InSrPd2Al4 (space group Amm2, No. 38) / ML-r²SCAN / shear modulus μ 41.2 GPa
MnRh6Be5 (space group Cmmm, No. 65) / ML-r2SCAN, quasi-harmonic to first order / average linear CTE at room temperature (r2SCAN) 8.5 ppm/K
Zr3AgSc3 (space group C2/m, No. 12) / ML-r²SCAN / shear modulus μ 32.9 GPa
La2CBr2 (space group R-3m, No. 166) / ML-r2SCAN+rVV10 / hole effective mass 2.33 m_0
I41md TaP(001) on Pnma Sr2Si(100), fit 2 / ML-r2SCAN+rVV10 with HSE06 band edges (remark: this method failed a lab check) / Φ_Bn 0.01 eV
Sr3Sn2Al2 (space group Immm) / ML-r²SCAN / estimated bandgap 0.00 eV
RbLuO2(0001) (R-3m)/AlGaN2(100) (Pmc21) [wurtzite (11-20)] heterojunction / ML-r2SCAN+rVV10 with HSE06 band edges / valence band step from AlGaN2 to RbLuO2 2.72 eV
PdRe2O8 (space group Fddd, No. 70), V_O center / ML-DD-RSH-CAM (remark: further charges may be stable) / transition level ε(0/+1) measured from the VBM 2.21 eV
ZrCa16Au8Zn11Al12 (space group P-3m1, No. 164) / ML-r²SCAN / bulk modulus K 59 GPa
lead sulfide (100) (Fm-3m)/Cu2MgSiS4(010) (Pmn21) heterojunction / ML-r2SCAN+rVV10 with HSE06 band edges / valence band step from Cu2MgSiS4 to PbS 1.01 eV
CsK3Sb2O5 (space group Cm, No. 8) / ML-r²SCAN / electron effective mass 1.59 m_0
P6/mmm LaCu2(10-10) on Fm-3m GeTe(110) / ML-r2SCAN+rVV10 with HSE06 band edges (remark: this method failed a lab check) / Φ_Bn 0.34 eV
Sr12Cu8Ni3Pt (space group P-3), (02-21) surface / ML-r²SCAN / γ_surf 0.55 J m-2
crystalline Sn3VN4/hafnium oxide / ML-r²SCAN (remark: a learned potential made the glass) / rigid work of separation 1.25 J m-2
NbNi6Sn3Sb4 (space group P-4, No. 81), Sb diffusing interstitially, path: the easiest / ML-r2SCAN on a learned potential's paths / migration barrier 0.65 eV
RaO (space group Fm-3m) / ML-r²SCAN / direction-averaged coefficient of linear thermal expansion (CLTE) at room temperature 15.6 ppm/K